Properties predicted by machine learning (not simulated directly).

Formula	Space group	Theory	Remark	Result
CsGdP2O7·2H2O	P21/c	ML-HSE06 hybrid DFT	-	predicted band gap 7.28 eV
Mg2Au–O-terminated diamond(001) interface	-	ML-r²SCAN with HSE06 band edges	this method failed a lab check	electron barrier 3.81 eV